Machine-learning estimates, not calculations

θ-aluminum oxide, complex formed by a calcium substitutional on aluminum and interstitial nitrogen by ML-estimated HSE06 hybrid DFT (remark: shallow levels aren't counted) → transition level above valence band (-1/-2) 3.73 eV
germanium, complex formed by a substitutional arsenic impurity and interstitial sodium by ML-HSE06 hybrid DFT → binding energy (positive if they attract) (Fermi level at the conduction band's bottom) 0.11 eV
Y2O3 (space group Ia-3), Se migration by the vacancy mechanism, bixbyite, on O's site, paired with a vacancy of O, charge 0 by ML-r2SCAN meta-GGA → migration barrier 2.73 eV
InGaZnO4 (space group P2/m), Ti on Ga's site next to interstitial O, an ordered alloy by ML-estimated HSE06 hybrid DFT → binding energy (positive if they attract) (Ti_Ga(+1) + O_i(0) → Ti_Ga–O_i(+1)) 0.19 eV
baddeleyite-type hafnia, complex formed by a calcium substitutional on hafnium and interstitial chromium by ML-HSE06 hybrid DFT (remark: shallow levels aren't counted) → transition level above valence band (+2/+1) 1.63 eV
cubic diamond (carbon), complex formed by a substitutional gallium impurity and a substitutional antimony impurity by ML-estimated HSE06 hybrid DFT (remark: shallow levels aren't counted) → transition level above valence band (+2/+1) 1.31 eV
silicon, complex formed by a substitutional antimony impurity and interstitial cobalt by ML-estimated HSE06 hybrid DFT → binding energy (positive if they attract) (Sb_Si(+1) + Co_i(0) → Sb_Si–Co_i(+1)) -0.11 eV
tetragonal STO (space group I4/mcm, #140), complex formed by a cadmium substitutional on titanium and a nitrogen substitutional on oxygen by ML-predicted HSE06 hybrid DFT (remark: shallow levels aren't counted) → transition level above valence band (0/-3) 1.78 eV
beta-gallium(III) oxide, complex formed by a sodium substitutional on gallium and a phosphorus substitutional on oxygen by ML-predicted HSE06 hybrid DFT → binding energy (positive if they attract) (Na_Ga(-2) + P_O(+5) → Na_Ga–P_O(+3)) 4.46 eV
c-indium(III) oxide, complex formed by a germanium substitutional on indium and interstitial carbon by ML-HSE06 hybrid DFT → binding energy (positive if they attract) (between neutral defects) 0.96 eV
gallium nitride, complex formed by a vacant nitrogen site and interstitial cobalt by ML-predicted HSE06 hybrid DFT → binding energy (positive if they attract) (v_N(-1) + Co_i(+1) → v_N–Co_i(0)) 2.08 eV
zinc oxide, complex formed by a silver substitutional on zinc and interstitial chlorine by ML-estimated HSE06 hybrid DFT → binding energy (positive if they attract) (Ag_Zn(-1) + Cl_i(+1) → Ag_Zn–Cl_i(0)) 0.91 eV
4H-silicon carbide (space group P6₃mc, #186), vacancy-mediated copper diffusion on the silicon sublattice, charge state 0 by estimated r2SCAN meta-GGA → migration barrier 3.88 eV
indium phosphide, complex formed by a boron substitutional on indium and a boron substitutional on indium by ML-estimated HSE06 hybrid DFT → binding energy (positive if they attract) (B_In(0) + B_In(0) → B_In–B_In(0)) -0.24 eV
zinc blende boron nitride (space group F4̄3m, #216), interstitial lanthanum diffusion, charge state +3 by ML-estimated HSE06 hybrid DFT → migration barrier 3.5 eV
tetragonal zirconium dioxide (space group P4₂/nmc, #137), vacancy-mediated cadmium diffusion on the zirconium sublattice, charge state -6 by surrogate r2SCAN meta-GGA → migration barrier 2.51 eV
zinc-blende GaAs (space group F-43m), Sb on Ga's site next to Sc on Ga's site by ML-HSE06 hybrid DFT → binding energy (positive if they attract) (Sb_Ga(+2) + Sc_Ga(0) → Sb_Ga–Sc_Ga(+2)) 0.01 eV
quartz (silica) (space group P3₂21, #154), complex formed by a beryllium substitutional on silicon and a strontium substitutional on silicon by ML-HSE06 hybrid DFT → binding energy (positive if they attract) (Be_Si(-2) + Sr_Si(-2) → Be_Si–Sr_Si(-4)) -2.13 eV
zinc-blende GaP (space group F-43m), As on P's site next to Ca on Ga's site by ML-predicted HSE06 hybrid DFT → binding energy (positive if they attract) (between neutral defects) 0.14 eV
wurtzite AlN (space group P63mc), Cd on Al's site next to Li on Al's site by ML-HSE06 hybrid DFT → binding energy (positive if they attract) (Cd_Al(0) + Li_Al(+1) → Cd_Al–Li_Al(+1)) 0.44 eV
magnesium oxide, complex formed by a rhenium substitutional on magnesium and interstitial manganese by ML-predicted HSE06 hybrid DFT (remark: shallow levels aren't counted) → transition level above valence band (0/-1) 5.81 eV
β-silicon nitride, complex formed by a gallium substitutional on silicon and interstitial manganese by ML-HSE06 hybrid DFT (remark: shallow levels aren't counted) → transition level below conduction band (+2/+1) 5.02 eV
zinc-blende GaSb (space group F-43m), Ca on Ga's site next to interstitial H by ML-predicted HSE06 hybrid DFT → binding energy (positive if they attract) (between neutral defects) 1.35 eV
zinc blende SiGe, complex formed by a tin substitutional on silicon and a vacant silicon site, alloy with ordered site occupancy by surrogate HSE06 hybrid DFT → binding energy (positive if they attract) (Sn_Si(0) + v_Si(0) → Sn_Si–v_Si(0)) 0.28 eV